Estimated by a model fitted to DFT

anti-ThCr2Si2-type Gd2BiO2 (001) deposited on orthorhombic Ba2PdF6 (100) by ML-r2SCAN+rVV10 (remark: this method failed a lab check: work of separation) => work per unit area to separate the interface into two free surfaces 3.78 J/m2
δ-NbN (100) deposited on zircon-type CaCrO4 (110) by ML-r2SCAN+rVV10 (remark: this method failed a lab check: work of separation) => work per unit area to separate the interface into two free surfaces 1.36 J/m2
cubic SiC2N4 (110) deposited on cubic AlP (110) by ML-r2SCAN+rVV10 => work per unit area to separate the interface into two free surfaces 0.54 J/m2
hexagonal Nb4AlC3 (0001) deposited on trigonal Ge2Sb2Te5 (0001) by ML-r2SCAN+rVV10 (remark: this method failed a lab check: work of separation) => work per unit area to separate the interface into two free surfaces 2.36 J/m2
F-43m AlSb(110) on F-43m CdSe(110) by ML-r2SCAN+rVV10 => work per unit area to separate the interface into two free surfaces 1.29 J/m2
bcc Mo (110) deposited on rhombohedral BiAlO3 (11-20) by ML-r2SCAN+rVV10 (remark: this method failed a lab check: work of separation) => work per unit area to separate the interface into two free surfaces 3.34 J/m2
orthorhombic LaInO3 (100) deposited on cubic CsAu (110) by ML-r2SCAN+rVV10 => work per unit area to separate the interface into two free surfaces 0.86 J/m2
cubic GaP (110) deposited on cubic Cs2PbCl6 (110) by ML-r2SCAN+rVV10 => work per unit area to separate the interface into two free surfaces 0.51 J/m2
rutile RuO2 (100) deposited on trigonal SrMg2As2 (0001) by ML-r2SCAN+rVV10 (remark: this method failed a lab check: work of separation) => work per unit area to separate the interface into two free surfaces 1.38 J/m2
fcc Cu (100) deposited on anti-PbCl2-type Cs2S (100) by ML-r2SCAN+rVV10 (remark: this method failed a lab check: work of separation) => work per unit area to separate the interface into two free surfaces 0.5 J/m2
cubic LaTe (100) deposited on β-WP2 (010) by ML-r2SCAN+rVV10 => work per unit area to separate the interface into two free surfaces 1.83 J/m2
monoclinic HfS3 (001) deposited on rhombohedral KSmS2 (10-14) by ML-r2SCAN+rVV10 => work per unit area to separate the interface into two free surfaces 0.31 J/m2
hexagonal Mg (10-11) deposited on trigonal La2O2S (01-11) by ML-r2SCAN+rVV10 (remark: this method failed a lab check: work of separation) => work per unit area to separate the interface into two free surfaces 0.73 J/m2
trigonal ZrSe2 (0001) deposited on rhombohedral Cs2O (0001) by ML-r2SCAN+rVV10 => work per unit area to separate the interface into two free surfaces 0.49 J/m2
cubic BeS (100) deposited on wurtz-stannite AgCd2GaS4 (100) by ML-r2SCAN+rVV10 => work per unit area to separate the interface into two free surfaces 1.39 J/m2
film of Cr (110) on Cu2O (111) by ML-r2SCAN+rVV10 (remark: this method failed a lab check: a work of adhesion's change between two substrates) => reversible work per unit area to separate the interface into two free surfaces 3.01 J/m2